Values estimated by a neural network for real and hypothetical materials.

| Formula | Space group | Theory | Work function [eV] |
|---|---|---|---|
| (112) tetragonal InLaGe2 surface | P42mc, no. 105 | ML-GGA-PBEsol | 3.77 |